Surrogate-model predictions

compound	method	remark	work of separation [J m-2]
cubic SrPd$_2$(100)/chalcopyrite copper indium telluride (001) interface	ML-estimated r2SCAN+rVV10	this method failed a lab check: work of separation	2.1
monoclinic neodymium diselenide (100)/pyrite-type platinum diarsenide (100) interface	ML-estimated r2SCAN+rVV10	-	1.04
cubic yttrium monoselenide (100)/body-centered cubic vanadium(100) interface	ML-estimated r2SCAN+rVV10	-	1.94
P4/mmm FePt(001) on Pnma CaSnO3(010)	ML-estimated r2SCAN+rVV10	this method failed a lab check: work of separation	2.52
face-centered cubic lead(111)/hexagonal Ti$_2$AlC(0001) interface	ML-estimated r2SCAN+rVV10	-	2.68
P63/mmc Ru(10-11) on P6/mmm NbAu2(10-11)	ML-estimated r2SCAN+rVV10	-	4.58
cubic copper niobium sulfide (100)/tetragonal Cu$_2$HgGeS$_4$(001) interface	ML-estimated r2SCAN+rVV10	-	0.98
Ba(110) on BaO(001) (rock salt structure)	ML-estimated r2SCAN+rVV10	this method failed a lab check: a work of adhesion's change between two substrates	0.55